Rough figures, taken from calculations and perturbed at random.

This section concerns Si on Hf's site next to Si on Hf's site in monoclinic HfO2 (P21/c), whose E(+/0) - E_VBM in approximate DFT-r2SCAN is 0.6 eV.
The predicted shift of the VBO and CBO (In0.5Al0.5As − In0.5Ga0.5As) for Cl_i at the In0.5Al0.5As/In0.5Ga0.5As(001) heterointerface (1.44·10¹⁴ at./cm²), using approximate DFT-HSE06, is -0.04 eV.
Going by approximate r2SCAN+rVV10 with HSE06 band edges, the valence band offset ΔEv (positive if lower in CaSO4) for Fm-3m AgCl(110) on Cmcm CaSO4(001) should be 1.8 eV.
For migration of the Sb interstitial in cubic ordered Si0.5Ge0.5 (F-43m, ordered zinc-blende, -1 charge state), approximate DFT-r2SCAN gives the migration energy in the (1 -1 -1) plane as about 0.67 eV.
The approximate r2SCAN+rVV10 value of the W_sep for Sn(100) on TiSi2(010) (C54 type) is about 1.65 J m-2.
The predicted E_CBM - E(-/2-) for substitutional Si on the Zr site (Si_Zr) in monoclinic zirconium(IV) oxide (P2_1/c) (remark: some electrons of Si_Zr(-2) may be the host's own), using approximate DFT-HSE06, is 0.21 eV.
In this work, the segregation energy from bulk Si0.5Ge0.5 for an interstitial hydrogen impurity at the film-substrate interface of Si0.5Ge0.5 on Ge(001) (1.55·10¹⁴ at./cm²) (remark: the alloy is an ordered stand-in) at the approximate DFT-HSE06 level is 0.0 eV.
For Be in place of Ge or Si at the interface of Si0.5Ge0.5 on Si(111) (1.95×10¹⁴ per cm²) (remark: the alloy is an ordered stand-in), approximate DFT-HSE06 gives the ΔE vs. main interface site (Si site, Si interior) as about 0.6 eV.
Note on substitutional Y on the Al site neighboring substitutional S on the N site (Y_Al–S_N) in aluminium nitride (remark: at or just beyond a band edge in HSE06): E(0/-) - E_VBM with approximate DFT-r2SCAN is about 4.88 eV.
Going by approximate DFT-r2SCAN, the segregation energy from bulk Si0.5Ge0.5 for an interstitial sodium impurity at the film-substrate interface of Si0.5Ge0.5 on Si(111) (1.95·10¹⁴ at./cm²) (remark: the alloy is an ordered stand-in) should be -0.01 eV.
With exchange and correlation described by approximate DFT-r2SCAN, the activation energy for diffusion for Al-vacancy-assisted migration of Al-site Pd in aluminium is about 1.72 eV.
For substitutional N on the As site neighboring substitutional In on the Ga site (N_As–In_Ga) in gallium monoarsenide, the association energy (In_Ga^0 + N_As^0 -> (In_Ga–N_As)^0, energy released on pairing) expected from approximate DFT-HSE06 is 0.24 eV.
For Ga on As's site next to interstitial Li in zinc-blende GaAs (F-43m), approximate DFT-HSE06 gives the association energy (Ga_As^2- + Li_i^+ -> (Ga_As–Li_i)^-, energy released on pairing) as 0.42 eV.
Estimated E_seg,min for Ga in Ru at 800 K (approximate DFT-r2SCAN): about -0.4 eV.
Entry for interstitial H in HfSiO4 (I41/amd): approximate DFT-HSE06 metastable E_CBM - E(0/-) = 3.9 eV.
This section concerns Bi in place of As at the interface of In0.5Al0.5As on In0.5Ga0.5As(001) (1.44×10¹⁴ per cm²), whose impurity transfer energy from bulk In0.5Ga0.5As to bulk In0.5Al0.5As in approximate DFT-HSE06 is about 0.2 eV.
The value we adopt for the approximate DFT-r2SCAN binding energy between a solute atom and a vacancy (positive if favourable) of Au-vacancy-assisted migration of Au-site Co in gold is about 0.1 eV.
In the approximate DFT-HSE06 description of O on As's site next to a vacancy of Al in zinc-blende AlAs (F-43m) (remark: v_Al can rearrange into a lower defect), the association energy (O_As^+ + Vac_Al^0 -> (O_As–Vac_Al)^+, energy released on pairing) is 1.43 eV.
